Machine-learning estimates, not calculations

ML-predicted HSE06 gives the Mn_Zr-Ti_Zr pair in monoclinic ZrO2 (P21/c) a fixed-charge binding energy for Mn_Zr(-2) + Ti_Zr(-1) → Mn_Zr–Ti_Zr(-3) of -0.27 eV. estimated r2SCAN predicts that vacancy-assisted S on C sites (with V_C) carrying total charge 0 in SiC (4H) has a rate-limiting migration barrier of 4.21 eV. estimated HSE06 predicts that Se at a site normally held by P directly beside a single Cu interstitial in zinc-blende InP (F-43m) has a binding energy with the Fermi level at the conduction band's bottom of -0.37 eV. ML-HSE06 gives a nearest-neighbor pair of substitutional silicon on the oxygen sublattice and sulfur in place of one oxygen atom in rutile GeO2 (remark: shallow levels aren't counted) a position of the +1/0 level above the VBM of 2.21 eV. ML-predicted HSE06 gives a F_Te substitution paired with a Cl_i interstitial in sphalerite-type CdTe a binding energy (positive if they attract) (between neutral defects) of 1.97 eV. surrogate r2SCAN gives Ru(i) with charge +2 in HfO2 (polar orthorhombic) a migration barrier of 3.21 eV. surrogate HSE06 gives B on Mg's site next to interstitial N in rock-salt MgO a charge-conserving binding energy for B_Mg(+1) + N_i(+2) → B_Mg–N_i(+3) of 1.62 eV. ML-r2SCAN gives Ba hopping via vacancies in Co (P63/mmc) (hcp, on Co's site, paired with a vacancy of Co) a rate-limiting migration barrier of 1.53 eV. surrogate r2SCAN gives interstitially diffusing Mn in the +1 charge state in BAs (zinc-blende) a migration barrier of 1.71 eV. surrogate HSE06 gives C on Se's site next to C on Se's site in 2H-WSe2 a fixed-charge binding energy (q = -2) of 0.12 eV. ML-HSE06 gives Ca occupying one Zn site adjacent to Sr at a site normally held by In in InGaZnO4 (P2/m) (an ordered alloy) (remark: shallow levels aren't counted) a transition level above valence band (+1/0) of 0.3 eV. surrogate HSE06 predicts that the Ca_C–V_C complex, q = -2 in diamond has a diffusion barrier of 8.69 eV. estimated r2SCAN gives B in interstitial configuration [-1] in bixbyite Sc2O3 a long-range migration barrier of 1.96 eV. ML-HSE06 gives a complex of substitutional Se on the S sublattice and an extra, interstitial Co atom in bulk 2H-MoS2 (remark: shallow levels aren't counted) a transition level above valence band (+1/0) of 1.23 eV. surrogate HSE06 predicts that migration of interstitial N in ZnO (P63mc) (wurtzite, charge +3) has a migration barrier of 1.42 eV. estimated HSE06 predicts that a single Co interstitial paired with an extra Ni atom between lattice sites at nearest-neighbour distance in diamond cubic Si (Fd-3m) has a binding energy of the neutral pair of 0.18 eV. ML-estimated HSE06 predicts that the 1NN complex of the Hf_Ti substitutional defect with N at a site normally held by O in rutile TiO2 has an equilibrium binding energy at mid-gap of -0.17 eV. ML-predicted HSE06 gives a nearest-neighbor pair of Zn at a Ge site and Al at a Ge site in germanium a binding energy associated with Al_Ge(-1) + Zn_Ge(-2) + h⁺ → Al_Ge–Zn_Ge(-2) of -0.41 eV. ML-estimated HSE06 predicts that Sc occupying one La site as a nearest neighbour of Mo on the La sublattice in A-type La2O3 has a binding energy (attraction positive) for Mo_La(0) + Sc_La(0) → Mo_La–Sc_La(0) of 0.18 eV. ML-estimated HSE06 predicts that a single Be atom replacing Al and one Cl atom in an interstitial position side by side in α-Al2O3 has a binding energy (positive if they attract) (Be_Al(-1) + Cl_i(-1) → Be_Al–Cl_i(-2)) of 0.28 eV. surrogate r2SCAN predicts that C migration by the vacancy mechanism in AlAs (F-43m) (zinc-blende, on As's site, paired with a vacancy of As, charge 0) has a diffusion barrier of 2.54 eV. surrogate HSE06 predicts that the Li-on-Ga substitution in the first coordination shell of the Fe interstitial in β-Ga2O3 (remark: shallow levels aren't counted) has a (+1/0) level measured from the valence band maximum of 1.12 eV. ML-HSE06 predicts that vacancy-mediated P_Ga (V_Ga partner) with charge -3 in GaN (P63mc) (wurtzite) has a migration barrier of 3.15 eV. ML-predicted HSE06 gives a V_In vacancy next to an O atom at an interstitial site in bixbyite In2O3 (remark: shallow levels aren't counted) a transition level for +1/0 relative to the VBM of 1.52 eV.